* tetragonal Mo$_5$Si$_3$(110) contact on monoclinic BaBiO$_3$(010): ML-r2SCAN+rVV10 with HSE06 band edges (remark: this method failed a lab check) Schottky barrier height for electrons -0.3 eV